- Ir2SiP2Te in P21, no. 4: ML-HSEsol predicted band gap 1.3 eV
- CaBeTe2(102) surface in I-42d, no. 122, from the bulk band edges: ML-r2SCAN+rVV10 ionization potential 5.1 eV
- a-Sb14Se86: ML-r2SCAN+rVV10 (remark: a learned potential made the glass) density 4.6 g/cm³
- Hg3Al2Se6 in R3, no. 146: ML-DFT-r2SCAN shear modulus 16 GPa
- BaSr3F8 in Pm-3m, Na on Ba's site: ML-r2SCAN with HSE06 band edges (remark: further charges may be stable) transition level above valence band (0/-1) 2.4 eV
- LaGa2 on Ge(110): ML-DFT-r2SCAN interface energy 0.3 J/m²
- Ag5In3B2 in P4/mbm, no. 127: ML-DFT-r2SCAN predicted band gap 0.0 eV
- Sb4As2Os6S11 in R-3m, no. 166, interstitial S (S_{i}) diffusion, path: the easiest: ML-r2SCAN+rVV10 on a learned potential's paths migration barrier 0.9 eV
- bcc Cr, titanium dissolved at low concentration: ML-DFT-r2SCAN heat of solution from its element 0.4 eV
- TlBiS2(10-14) covered by Mg2Si(110): ML-r2SCAN+rVV10 (remark: this method failed a lab check) work of separation 1.1 J/m²
- TlUTe3 in Pm-3m: ML-r2SCAN+rVV10 energy of formation -0.7 eV per atom
- β-AlGaO3/β-AlIn0.25Ga0.75O3 on β-Al1.25In0.25Ga0.5O3(−201): an ML model of a dielectric-dependent hybrid with spin–orbit coupling (remark: this method failed a lab check) electron barrier from the first layer into the second -0.2 eV
- MgCa3O4 in Cm: ML-DFT-r2SCAN mean lattice thermal conductivity with one isotope of each element at 300 K by the Boltzmann equation in r2SCAN 14 W/(m K)
- MnNi/a-ZrO2 interface: ML-DFT-r2SCAN (remark: a learned potential made the glass) unrelaxed work of separation 2.1 J/m²
- Be3Al2Zn6Se10S2 in P-1: ML-r2SCAN+rVV10 hole mass 0.9 m_e
- Fr2IrO5 in Imm2: ML-DFT-r2SCAN mean electron mass 8 electron masses
- In0.3125Al0.3125Ga0.375As0.3125Sb0.6875/InxGa1−xAs (x = 0.3125) heterojunction, pseudomorphic on AlP(110): ML-HSE06 with spin–orbit coupling (remark: this method failed a lab check) electron barrier from the first layer into the second 0.1 eV
- Ga7Al24ScN32(010) surface in Cm, no. 8: ML-DFT-r2SCAN surface energy 2.3 J/m²
- Fe(110)–M′-fergusonite-type YTaO4(−111) interface: ML-r2SCAN+rVV10 (remark: this method failed a lab check) work of separation 1.4 J/m²
- amorphous Si38Al30Cu24B8 oxynitride with 33% N: ML-r2SCAN+rVV10 (remark: a learned potential made the glass) density 3.2 g/cm³
- AlxGa1−xP (x = 0.9375)/GaAs0.3125P0.4375Sb0.25 heterojunction, pseudomorphic on InP(110): ML-HSE06 with spin–orbit coupling (remark: this method failed a lab check) hole barrier from the first layer into the second -0.9 eV
- Ag3PaSe4 in P4/nmm, no. 129, one protactinium and one selenium atom with their lattice sites swapped, charge: 0: ML-DFT-r2SCAN energy to exchange two nearby atoms 5.2 eV
- ScAsO4 in P3121, no. 152, Sc self-interstitial (Sc_{i}): ML-r2SCAN with HSE06 band edges (remark: further charges may be stable) transition level above valence band (0/-1) 4.9 eV
- Na3O(OH) in Pnma, no. 62: ML-G0W0 with spin-orbit coupling predicted band gap 5.4 eV